These calculated values have been blurred a little, so none is exact

[approximate HSE06] HfO2 [Pca21], tantalum substituting for hafnium: transition level for 0/-1 relative to the VBM = 5.32 eV